# Learned estimates of DFT results (not simulated directly)

Q: What does ML-r²SCAN give for a neutral vacant O site in P₃O₅ [C2/c, no. 15] (O-rich conditions)?
A: The E_form is 3.4 eV.

Task: estimate the ML-r²SCAN result for a neutral O vacancy in NaSbO3 [P-1] (O-rich).
Answer: E_form 3.0 eV

Task: estimate the ML-r2SCAN+rVV10 result for a neutral O vacancy in CdSiPb2O5 [Cmmm] (O-rich).
Answer: E_form 4.0 eV

Task: estimate the ML-r²SCAN result for a neutral vacant Zn site in Dy₂Zn₁₇ [R3̄m, no. 166] (Zn-rich conditions).
Answer: E_form 0.9 eV

Task: estimate the ML-r²SCAN result for a neutral vacant Ga site in LaPd₂Ga₂ [I4/mmm, no. 139] (Ga-rich conditions).
Answer: E_form 1.6 eV

Q: What does ML-r²SCAN give for a neutral vacant O site in TiSn₂O₆ [Cmmm, no. 65] (O-rich conditions)?
A: The E_form is 4.2 eV.

Task: estimate the ML-r²SCAN result for a neutral vacant O site in ZnCaTi₂O₆ [Cmcm, no. 63] (O-rich conditions).
Answer: E_form 4.9 eV

Task: estimate the ML-r²SCAN result for a neutral vacant Si site in Fe₈Si₂B₃ [Pmmn, no. 59] (Si-rich conditions).
Answer: E_form 2.0 eV

Task: estimate the ML-r²SCAN result for a neutral vacant N site in strontium thiocyanate [C2/c, no. 15] (N-rich conditions).
Answer: E_form 2.9 eV

Task: estimate the ML-HSE06 result for a neutral vacant O site in LaY₂TaO₇ [Cmcm, no. 63] (O-rich conditions).
Answer: E_form 6.4 eV

Q: What does ML-r²SCAN give for a neutral vacant C site in Nb₃Mo₂C [P4/nmm, no. 129] (C-rich conditions)?
A: The E_form is 2.3 eV.

Q: What does ML-r²SCAN give for a neutral vacant Sr site in SrFe₂N₂ [I4/mmm, no. 139] (Sr-rich conditions)?
A: The E_form is 3.2 eV.

Task: estimate the ML-r²SCAN result for a neutral vacant Sr site in ZrSrSi [P6₃/mmc, no. 194] (Sr-rich conditions).
Answer: E_form 1.1 eV

Task: estimate the ML-r²SCAN result for a neutral vacant Hf site in Mn₂HfS₆ [C2/m, no. 12] (Hf-rich conditions).
Answer: E_form 7.6 eV

Q: What does ML-r²SCAN give for a neutral vacant Nb site in CaNb₈O₁₄ [Pbam, no. 55] (Nb-rich conditions)?
A: The E_form is 3.7 eV.

Task: estimate the ML-r²SCAN result for a neutral vacant Cr site in Mn₇Cr₂₁Sn₃Te₄S₄₂ [R3m, no. 160] (Cr-rich conditions).
Answer: E_form 2.7 eV